Rough figures, taken from calculations and perturbed at random

Crystal  Symmetry  Case  Method  Remark  Result
alpha-aluminium oxide  -  complex formed by a missing oxygen atom and gallium on the aluminum site  approximate hybrid DFT (HSE06)  some electrons of Ga_Al(-2) may be the host's own  association energy for Fermi energy at the conduction band edge (positive means attraction) 1.73 eV
o-hafnium dioxide  Pca2_1  complex formed by tantalum on the hafnium site and carbon on the oxygen site  approximate hybrid DFT (HSE06)  -  transition level ε(+3/-1) measured down from the CBM 2.81 eV
zinc(II) sulfide (ZnS)  F-43m  diffusion of the Na_Zn-v_Zn complex, zinc-blende, triply negative  approximate DFT (r2SCAN)  The guest and the vacancy have formal charges of one sign, so they may repel, and be kept together only by the definition; In r2SCAN a form with the empty site further from the guest, or the host further rearranged, lies up to 0.3 eV below the lowest compact form; The r2SCAN search in 216 sites also met a path whose top is at only about 0.9 eV  Em (3D) 1.23 eV
molybdenite (molybdenum(IV) sulfide)  P6_3/mmc  complex formed by phosphorus on the sulfur site and nitrogen on the sulfur site  approximate hybrid DFT (HSE06)  -  association energy for neutral pair from neutral constituents (positive means attraction) -0.49 eV
ordered Hf0.5Zr0.5O2  Pc  complex formed by titanium on the hafnium site and nitrogen on the oxygen site, an ordered alloy  approximate hybrid DFT (HSE06)  -  transition level ε(-1/-2) measured down from the CBM 1.52 eV
copper (Cu)  Fm-3m  diffusion of the In_Cu-v_Cu complex, fcc  approximate DFT (r2SCAN)  -  Em (3D) 0.74 eV
C-type scandium(III) oxide  -  complex formed by nitrogen on the oxygen site and fluorine on the oxygen site  approximate hybrid DFT (HSE06)  -  association energy for neutral pair from neutral constituents (positive means attraction) 3.76 eV
rutile stannic oxide  P4_2/mnm  complex formed by indium on the tin site and aluminum on the tin site  approximate hybrid DFT (HSE06)  the host may rearrange around Al_Sn–In_Sn(+1)  transition level ε(+1/0) measured from the VBM 0.91 eV
zinc-blende Si0.5Ge0.5  -  complex formed by a missing silicon atom and arsenic on the silicon site, an ordered alloy  approximate hybrid DFT (HSE06)  As_Si–v_Si(-3) can rearrange into a lower defect  association energy for Fermi energy at the conduction band edge (positive means attraction) 1.07 eV
hexagonal lanthanum(III) oxide  -  complex formed by a missing lanthanum atom and germanium on the lanthanum site  approximate hybrid DFT (HSE06)  the host may rearrange around Ge_La–v_La(0); Ge_La–v_La can rearrange into a lower defect  transition level ε(0/-2) measured down from the CBM 3.67 eV
4H-carborundum  -  complex formed by germanium on the silicon site and fluorine on the carbon site  approximate hybrid DFT (HSE06)  -  transition level ε(+1/0) measured from the VBM 2.95 eV
zinc-blende gallium(III) phosphide  F-43m  complex formed by a hydrogen interstitial defect and magnesium on the gallium site  approximate hybrid DFT (HSE06)  -  association energy for Fermi energy at mid-gap (positive means attraction) 0.91 eV
β-trisilicon tetranitride  -  complex formed by a missing nitrogen atom and oxygen on the nitrogen site  approximate hybrid DFT (HSE06)  the host may rearrange around O_N–v_N(-4); O_N–v_N(-4) may not be converged; the host may rearrange around O_N(-3); some electrons of O_N(-3) may be the host's own  association energy for (O_N-v_N)^-4 from O_N^-3 + v_N^-1 (positive means attraction) 0.97 eV
diamond cubic elemental silicon  Fd-3m  complex formed by substitutional boron and substitutional gold  approximate hybrid DFT (HSE06)  -  association energy for Fermi energy at the valence band edge (positive means attraction) 0.77 eV
boron nitride (BN)  P6_3/mmc  Au_i migration, hexagonal, singly negative  approximate hybrid DFT (HSE06)  -  barrier to migration along the (0 0 1) plane 0.81 eV
yttrium oxide fluoride (YOF)  R-3m  Ag_i migration, rhombohedral, singly positive  approximate DFT (r2SCAN)  -  Em (3D) 2.81 eV
wurtzite BeO  P63mc  vacancy of Be next to a vacancy of Be  approximate hybrid DFT (HSE06)  v_Be–v_Be can rearrange into a lower defect  association energy for (v_Be-v_Be)^-2 from v_Be^-1 + v_Be^-1 (positive means attraction) 0.05 eV
wurtzite GaN  P63mc  O on N's site next to interstitial N  approximate hybrid DFT (HSE06)  the host may rearrange around O_N–N_i(+1)  transition level ε(+1/0) measured from the VBM 1.22 eV
cubic diamond (carbon)  -  complex formed by substitutional sulfur and substitutional nitrogen  approximate hybrid DFT (HSE06)  N_C–S_C(-1) has rearranged away from the named sites  transition level ε(+1/-1) measured from the VBM 4.05 eV
wurtzite aluminium nitride  -  complex formed by magnesium on the aluminum site and beryllium on the aluminum site  approximate hybrid DFT (HSE06)  -  transition level ε(+1/0) measured from the VBM -0.27 eV
anatase TiO2  I41/amd  Al on Ti's site next to N on O's site  approximate hybrid DFT (HSE06)  the host may rearrange around Al_Ti–N_O(0)  association energy for neutral pair from neutral constituents (positive means attraction) 1.28 eV
monoclinic ZrO2  P21/c  Ti on Zr's site next to a vacancy of O  approximate hybrid DFT (HSE06)  -  transition level ε(+3/+2) measured from the VBM -0.23 eV
indium gallium zinc oxide (InGaZnO4)  P2/m  La_i migration, ordered crystalline, triply positive  approximate hybrid DFT (HSE06)  In r2SCAN another form that isn't compact lies up to 0.5 eV below the one that the barrier counts from  barrier to migration in the [0 1 0] direction 2.12 eV
2H-tungsten disulphide  P6_3/mmc  complex formed by a hydrogen interstitial defect and molybdenum on the tungsten site  approximate hybrid DFT (HSE06)  -  association energy for Fermi energy at the valence band edge (positive means attraction) -0.23 eV
cubic boron monoarsenide  -  complex formed by a missing boron atom and carbon on the arsenic site  approximate hybrid DFT (HSE06)  -  transition level ε(-1/-2) measured from the VBM 0.86 eV
zinc-blende gallium(III) arsenide  F-43m  complex formed by gallium on the arsenic site and carbon on the arsenic site  approximate hybrid DFT (HSE06)  -  association energy for (C_As-Ga_As)^0 from C_As^-1 + Ga_As^+1 (positive means attraction) 0.12 eV
tantalum monocarbide (TaC)  Fm-3m  diffusion of the Au_Ta-v_Ta complex, rock-salt  approximate DFT (r2SCAN)  -  Em (3D) 4.6 eV
diamond-cubic Ge  Fd-3m  Al on Ge's site next to S on Ge's site  approximate hybrid DFT (HSE06)  -  association energy for neutral pair from neutral constituents (positive means attraction) 1.41 eV
dicopper oxide (Cu2O)  Pn-3m  Ag_i migration, cuprite, singly positive  approximate DFT (r2SCAN)  The lowest form's or the saddle's largest moves, in the smaller cell and then in HSE06, add up to over 0.8 Å, so HSE06's value is less sure  Em (3D) 0.63 eV
alpha-quartz germanium oxide  -  complex formed by nitrogen on the oxygen site and hafnium on the germanium site  approximate hybrid DFT (HSE06)  -  transition level ε(0/-1) measured from the VBM 3.73 eV
α-quartz silicon dioxide  -  complex formed by a sodium interstitial defect and magnesium on the silicon site  approximate hybrid DFT (HSE06)  -  association energy for (Mg_Si-Na_i)^-1 from Mg_Si^-2 + Na_i^+1 (positive means attraction) 1.91 eV
c-indium sesquioxide  -  complex formed by zinc on the indium site and aluminum on the indium site  approximate hybrid DFT (HSE06)  the host may rearrange around Al_In–Zn_In(+1)  transition level ε(+1/0) measured from the VBM 0.76 eV